Properties predicted by machine learning for possibly hypothetical materials

ML-DFT (r2SCAN) run on Bi3Tl5 (space group Cmcm, No. 63) finished: interband ε2 (3 eV) = 14.3
ML-r2SCAN with spin–orbit coupling run on CaAgSCl (space group R-3m, No. 166) finished: r2SCAN gap with the coupling = 2.29 eV
ML-DFT (r2SCAN) run on Ba3H3Si2 (space group Cmcm) finished: lowest plasmon = 9.3 eV
ML-DFT (r2SCAN) run on CsKZn3BiF12 (space group R3, No. 146) finished: predicted band gap with spin-orbit coupling = 0.04 eV
ML-DFT (r2SCAN) run on HfTb3B24 (space group Pmmm, No. 47) finished: permittivity at 633 nm (ε2) = 2.4
ML-r2SCAN+rVV10 shifted to the HSE06 gap run on C13H14AlF4Se2S (space group P-1, No. 2) finished: efficiency of an ideal solar cell 0.5 μm thick by direct absorption = 4.6 %
ML-r2SCAN+U run on Sn2VO5 (space group C2/m) finished: Debye temperature of the mean phonon frequency = 680 K
ML-DFT (r2SCAN) run on Hf10Sc3Nb8Al30Te (space group R-3m, No. 166) finished: daylight through a 10 nm film = 18.6 %